Estimates for ideal, clean interfaces

cubic KMgH3(110) on rhombohedral BiAlO3(11-20) by ML-predicted r²SCAN+rVV10 → work of separation 2.2 J/m²
P6422 TaSi2(0001) on Im-3m Cr(111) by ML-predicted r²SCAN+rVV10 → work of separation 3.9 J/m²
trigonal Sb2Te(0001) on tetragonal TaO2(100) by ML-predicted r²SCAN+rVV10 → work of separation 0.3 J/m²
cubic BAs(100) on trigonal BiPO4(10-10) by ML-predicted r²SCAN+rVV10 → work of separation 1.4 J/m²
orthorhombic Sr2Ge(001) on cubic CaS(100) by ML-predicted r²SCAN+rVV10 → work of separation 0.6 J/m²
tetragonal Pd4S(100) on cubic YPt3(111) by ML-predicted r²SCAN+rVV10 → work of separation 3.5 J/m²
monoclinic Bi2O3(010) on cubic AlSb(110) by ML-predicted r²SCAN+rVV10 → work of separation 0.4 J/m²
rhombohedral Ni3Se2(10-11) on cubic Cr(100) by ML-predicted r²SCAN+rVV10 → work of separation 2.6 J/m²
tetragonal In(001) on rhombohedral RbLuO2(10-14) by ML-predicted r²SCAN+rVV10 (remark: this method failed a lab check: work of separation) → work of separation 0.6 J/m²
cubic Na(100) on hexagonal TaSi2(0001) by ML-predicted r²SCAN+rVV10 → work of separation 1.1 J/m²
Fm-3m Rh(111) on C2/m TaSb2(10-1) by ML-predicted r²SCAN+rVV10 → work of separation 2.7 J/m²
hexagonal V2AlC(0001) on tetragonal In(101) by ML-predicted r²SCAN+rVV10 → work of separation 3 J/m²
Fm-3m NbC(100) on I41/a CaMoO4(001) by ML-predicted r²SCAN+rVV10 (remark: this method failed a lab check: work of separation) → work of separation 0.8 J/m²
tetragonal Sn(100) on orthorhombic BaAg2(011) by ML-predicted r²SCAN+rVV10 → work of separation 1.1 J/m²
tetragonal LaCuOSe(100) on cubic InP(100) by ML-predicted r²SCAN+rVV10 → work of separation 0.9 J/m²
cubic HfRu(111) on orthorhombic NiB(111) by ML-predicted r²SCAN+rVV10 → work of separation 4.3 J/m²